Approximate values: calculated results with some random noise added.

The approximate HSE binding energy (> 0 is attractive) for Sr_Hf²⁻ + Ti_Hf²⁻ → (Sr_Hf–Ti_Hf)⁴⁻ for the Ti-Sr pair (Ti_Hf–Sr_Hf) in monoclinic HfZrO₄ (Pc, ordered alloy phase) is -0.5 eV.
[approximate PBE0] The binding energy (> 0 is attractive) for Al_Si¹⁻ + V_N¹⁻ → (Al_Si–V_N)²⁻ for the vacancy-Al pair (V_N–Al_Si) in beta-Si₃N₄ is -0.2 eV.
According to approximate HSE, the binding energy (> 0 is attractive) for Fermi energy at mid-gap for the Mg-Li pair (Mg_Zn–Li_Zn) in monoclinic InGaZnO₄ (P2/m, ordered alloy phase) equals about 0.12 eV.
Within the approximate r²SCAN approximation, the binding energy (> 0 is attractive) for Ga_In⁰ + V_In¹⁻ → (Ga_In–V_In)¹⁻ for the vacancy-Ga pair (V_In–Ga_In) in bixbyite In₂O₃ (Ia3̄) takes the value about 0.57 eV.
Approximate HSE puts the binding energy (> 0 is attractive) for F_S¹⁺ + Hᵢ¹⁺ → (F_S–Hᵢ)²⁺ for the H-F pair (Hᵢ–F_S) in 2H-MoS₂ (P6₃/mmc) at about -0.1 eV.
Based on approximate HSE, the binding energy (> 0 is attractive) for B_Si¹⁻ + Sb_Si¹⁺ → (B_Si–Sb_Si)⁰ for the Sb-B pair (Sb_Si–B_Si) in zinc-blende SiGe (ordered alloy phase) (remark: B_Si(-1) can rearrange into a lower defect) is estimated at about 0.8 eV.
If approximate r²SCAN is used for the Mg-La pair (Mg_Hf–La_Hf) in ferroelectric orthorhombic HfO₂ (remark: the host may rearrange around Mg_Hf(+1)), the resulting binding energy (> 0 is attractive) for La_Hf¹⁻ + Mg_Hf¹⁺ → (La_Hf–Mg_Hf)⁰ is 1.64 eV.
With the approximate HSE functional, the binding energy (> 0 is attractive) for W_Hf²⁺ + V_Zr⁴⁻ → (W_Hf–V_Zr)²⁻ for the vacancy-W pair (V_Zr–W_Hf) in monoclinic HfZrO₄ (Pc, ordered alloy phase) (remark: v_Zr can rearrange into a lower defect; a level of W_Hf–v_Zr may be missing) works out to about 1.83 eV.
With the approximate r²SCAN functional, the binding energy (> 0 is attractive) for Ga_As⁰ + Se_As¹⁺ → (Ga_As–Se_As)¹⁺ for Ga on As's site next to Se on As's site in zinc-blende GaAs (F-43m) works out to 0.14 eV.
Checked the approximate r²SCAN binding energy (> 0 is attractive) for Oᵢ⁰ + Oᵢ⁰ → (Oᵢ–Oᵢ)⁰ for the O-O pair (Oᵢ–Oᵢ) in Si and got 0.40 eV.
This section concerns the Mg-Ca pair (Mg_Ga–Ca_Ga) in GaN, whose binding energy (> 0 is attractive) for Fermi energy at the conduction band edge in approximate HSE is about -0.71 eV.
Property: binding energy (> 0 is attractive) for Fermi energy at mid-gap; system: the N-Hf pair (N_O–Hf_Ga) in β-Ga₂O₃ (C2/m); approximate HSE value: about 0.24 eV.
